Neural-network predictions for real and hypothetical materials:

compound & symmetry & case & method & remark & result \\
\hline
amorphous B47Si29La24 oxide & - & - & ML-r2SCAN with HSE06's shift & a learned potential made the glass; this method failed a lab check & estimated Tauc bandgap E$_{g}$ 6.6 eV \\
two-layer WScCl$_{5}$ & - & - & ML-r2SCAN+rVV10 & this method failed a lab check & work of separation 0.20 J m⁻² \\
AcSbS3 & P21/m & - & ML-DFT (r2SCAN) & without LO-TO splitting & highest optical phonon frequency at Γ 324 cm^-1 \\
P42/nmc ZrO2(100) on P42/mnm MgH2(110), fit 2 & - & - & ML-r2SCAN+rVV10 & this method failed a lab check & work of separation 1.2 J m⁻² \\
Li$_{2}$PdO$_{2}$ & Immm, No. 71 & H interstitial & ML-hybrid DFT (HSE06) & further charges may be stable & (+/0) thermodynamic transition level above the valence band edge 2.0 eV \\
Ir$_{2}$MnSn & Fm$\bar{3}$m, No. 225 & (110) surface plane & ML-DFT (r2SCAN) & - & E$_{ads}$(N) from r2SCAN -0.1 eV \\
C2/c Ta2O5(100) on Pnma Sr2Si(100) & - & - & ML-r2SCAN+rVV10 & this method failed a lab check & work of separation 1.2 J m⁻² \\
Co$_{7}$Fe$_{74}$Nb$_{9}$P$_{10}$ amorphous alloy & - & - & ML-DFT (r2SCAN) & a learned potential made the glass; the modulus is about 15% above a fully relaxed glass's & Young's modulus E 147 GPa \\
a-Al$_{0.62}$Si$_{0.3}$Ba$_{0.08}$O$_{x}$N$_{y}$ (N/(N+O) = 0.1) & - & - & ML-r2SCAN+rVV10 & a learned potential made the glass & Young's modulus E 113 GPa \\
Hf$_{3}$Zn$_{2}$NiN$_{6}$ & P2$_{1}$/c, No. 14 & - & ML-DFT (r2SCAN) & - & effective mass (holes) 1.0 m0 \\
GaN (gallium nitride) & F$\bar{4}$3m, No. 216 & (100) surface plane, from the bulk band edges & ML-DFT (r2SCAN) & - & IP 5.7 eV \\
LiAlTe2 & I-42d & Mg on Li's site, in the growth that favours it most & ML-r2SCAN+rVV10 with HSE06 band edges & further charges may be stable & defect formation energy at mid-gap 0.3 eV \\
orthorhombic Al2 Bi1 O5 & Pnnm, #58 & neutral missing aluminum atom (VAl), Al-rich chemical potentials & ML-DFT (r2SCAN) & - & formation energy 11.5 eV \\
Cd (0001) on top of Sr-terminated SrHfO$_{3}$ (010) & - & - & ML-r2SCAN+rVV10 with HSE06 band edges & - & n-type SBH 2.7 eV \\
Mn$_{2}$Cr$_{2}$Si$_{9}$RhW & P3, No. 143 & - & ML-DFT (r2SCAN) & - & estimated energy band gap 0.0 eV \\
ErSb/Si (111) contact, with Ca segregated at the interface & - & - & ML-DFT (r2SCAN) & - & interfacial energy γ 0.4 J m⁻² \\
LaY$_{2}$BiS$_{6}$ & P6$_{3}$/m, No. 176 & - & ML-DFT (r2SCAN) & - & effective mass (holes) 0.9 m0 \\
Tl (0001)/single-layer Bi$_{2}$Se$_{3}$ contact & - & - & ML-r2SCAN+rVV10 & - & work of separation without relaxation 0.5 J m⁻² \\
KZnBiF6 & Cmcm & - & ML-DD-RSH-CAM with spin-orbit coupling & - & estimated energy band gap 8.2 eV \\
a-Ti$_{0.62}$Ta$_{0.19}$Al$_{0.19}$O$_{2}$ & - & - & ML-r2SCAN with HSE06's shift & a learned potential made the glass; this method failed a lab check & estimated Tauc bandgap E$_{g}$ 4.2 eV \\
B$_{2}$O$_{3}$ (boron oxide) & Cmc2$_{1}$, No. 36 & O-site vacancy, in the growth that favours it most & ML-r2SCAN with HSE06 band edges & further charges may be stable & defect formation energy at mid-gap 2.2 eV \\
Ag$_{2}$HgSnS$_{4}$ & I$\bar{4}$, No. 82 & temperature: 300 & ML-r2SCAN+rVV10 & - & directionally averaged lattice thermal conductivity κ$_{l}$ at 300 K for a monoisotopic composition (Peierls–Boltzmann equation, r2SCAN) 0.32 W/(m K) \\
a-Al$_{0.56}$Mg$_{0.44}$O$_{1.28}$ & - & - & an ML model of a learned potential & - & ρ$_{mass}$ 2.9 g/cm³ \\
interface of La$_{0.5}$Bi$_{0.5}$AlO$_{3}$ with SrHf$_{0.25}$Sn$_{0.75}$O$_{3}$ (substrate: SrTiO$_{3}$(001)) & - & - & an ML model of a dielectric-dependent hybrid + SOC & this method failed a lab check & VBO (La$_{0.5}$Bi$_{0.5}$AlO$_{3}$ relative to SrHf$_{0.25}$Sn$_{0.75}$O$_{3}$) 0.9 eV \\
Mg2InB2 & R-3m & (01-18) surface & ML-DFT (r2SCAN) & - & specific surface energy 1.0 J m⁻² \\
TbEr$_{3}$TlAg$_{3}$Se$_{8}$ & R$\bar{3}$m, No. 166 & - & ML-r2SCAN+rVV10 & - & CBM effective mass 0.7 m0 \\
CaAlAu$_{2}$ & P$\bar{3}$m1, No. 164 & (10$\bar{1}$3) surface plane & ML-DFT (r2SCAN) & - & specific surface energy 0.9 J m⁻² \\
SrY$_{4}$Si$_{5}$O$_{17}$ & P2$_{1}$/m, No. 11 & La replacing Sr, in the growth that favours it most & ML-r2SCAN with HSE06 band edges & further charges may be stable & defect formation energy at mid-gap -0.8 eV \\
ordered Mg$_{0.4}$Cd$_{0.6}$Se & I$\bar{4}$m2, No. 119 & S replacing Se & an ML model of the study of a defect (r2SCAN+rVV10, against HSE06's band edges, with one trapped carrier's self-interaction removed) & further charges may be stable & defect formation enthalpy at mid-gap E$_{F}$ under the growth conditions most favourable to the defect 0.1 eV \\
Ce$_{3}$Sc$_{3}$Ru$_{2}$C$_{6}$ & Cmcm, No. 63 & - & ML-DFT (r2SCAN) & - & E$_{f}$ -0.4 eV per atom \\
a-As$_{9}$Ge$_{18}$S$_{49}$Se$_{7}$Si$_{17}$ & - & - & ML-r2SCAN+D3 & a learned potential made the glass & formation energy E$_{f}$ -0.4 eV per atom \\
CuCoAs2O7 & P1 & (001) surface & ML-DFT (r2SCAN) & - & specific surface energy 0.6 J m⁻² \\